{"compound": "a-Nb0.8Y0.2O2.3 on SiGe3", "method": "ML-r2SCAN with hybrid band edges", "remark": "a learned potential made the glass; this method failed a lab check", "electron barrier [eV]": 0.9}
{"compound": "a-Ti0.8Hf0.2O2 on InAs", "method": "ML-r2SCAN with hybrid band edges", "remark": "a learned potential made the glass; this method failed a lab check", "electron barrier [eV]": 2.1}
{"compound": "amorphous Hf0.8Sc0.2O1.9 on In2AsP", "method": "ML-r2SCAN with hybrid band edges", "remark": "a learned potential made the glass; this method failed a lab check", "electron barrier [eV]": 3.0}
{"compound": "a-Y0.6Zr0.4O1.03N0.44 on 4H-SiC", "method": "ML-r2SCAN with hybrid band edges", "remark": "a learned potential made the glass; this method failed a lab check", "electron barrier [eV]": -0.2}
{"compound": "a-Zn0.8B0.2O1.1 on 4H-SiC", "method": "ML-r2SCAN with hybrid band edges", "remark": "a learned potential made the glass; this method failed a lab check", "electron barrier [eV]": -1.2}
{"compound": "a-La0.8Er0.2O1.5 on InGaAs2", "method": "ML-r2SCAN with hybrid band edges", "remark": "a learned potential made the glass; this method failed a lab check; 4f levels left out", "electron barrier [eV]": 2.7}
{"compound": "a-Si0.8P0.2O1.9 on GaN", "method": "ML-r2SCAN with hybrid band edges", "remark": "a learned potential made the glass; this method failed a lab check", "electron barrier [eV]": 4.1}
{"compound": "a-Y0.9Tm0.1O1.5 on GaAs", "method": "ML-r2SCAN with hybrid band edges", "remark": "a learned potential made the glass; this method failed a lab check; 4f levels left out", "electron barrier [eV]": 1.7}